Surrogate-model predictions

Q: What does estimated DFT-HSE06 give for Cu at an interstitial site next to Cl at an interstitial site in Si?
A: The binding energy (energy released on pairing) for Fermi level at the valence band maximum is -0.06 eV.

Task: estimate the surrogate DFT-HSE06 result for Pd migration by the interstitial mechanism in HfO2 (P21/c) (monoclinic, charge +4).
Answer: migration barrier 3.63 eV

Q: What does estimated DFT-HSE06 give for C on Si's site next to Sc on Si's site in alpha-quartz SiO2 (P3221)?
A: The binding energy (energy released on pairing) for C_Si^0 + Sc_Si^- → (C_Si-Sc_Si)^- is 0.73 eV.

Q: What does estimated DFT-HSE06 give for Cu at an interstitial site next to a Pd substitutional in Ge?
A: The binding energy (energy released on pairing) for Fermi level at the valence band maximum is 0.35 eV.

Q: What does ML-estimated DFT-HSE06 give for Te on the As site next to Sr on the Ga site in GaAs?
A: The binding energy (energy released on pairing) for neutral pair from neutral constituents is 1.69 eV.

Q: What does ML-predicted DFT-r2SCAN give for Ge migration by the interstitial mechanism in Si2N2O (Cmc21) (orthorhombic, charge +1)?
A: The migration barrier is 0.71 eV.

Q: What does estimated DFT-HSE06 give for an O interstitial next to Co at an interstitial site in monoclinic ZrO2 (remark: shallow levels aren't counted)?
A: The ε(0/-) − Ev is 3.22 eV.

Q: What does ML-DFT-HSE06 give for diffusion of interstitial P in ZnO (1+ charge state)?
A: The migration barrier is 1.08 eV.

Task: estimate the surrogate DFT-HSE06 result for Zr on the Ga site next to P on the N site in GaN.
Answer: binding energy (energy released on pairing) for neutral pair from neutral constituents -0.21 eV

Task: estimate the ML-estimated DFT-HSE06 result for Si on Cu's site next to interstitial Li in Cu2O (Pn-3m).
Answer: binding energy (energy released on pairing) for Si_Cu^0 + Li_i^+ → (Si_Cu-Li_i)^+ 0.19 eV

Task: estimate the ML-predicted DFT-HSE06 result for Sc on the Ti site next to B on the Ti site in antiferrodistortive SrTiO3.
Answer: binding energy (energy released on pairing) for neutral pair from neutral constituents 0.45 eV

Q: What does surrogate DFT-HSE06 give for In on Si's site next to Ti on Si's site in beta-Si3N4 (P63/m)?
A: The binding energy (energy released on pairing) for neutral pair from neutral constituents is 0.11 eV.